Machine-learning estimates, not calculations

The Cr_{i}–Ti_{Al} complex in sapphire (Al2O3) was studied in surrogate hybrid DFT (HSE06), where its binding energy Eb (positive means attraction) for (Ti_{Al}-Cr_{i})′′ formed from Ti_{Al}′ + Cr_{i}′ equals 0.65 eV.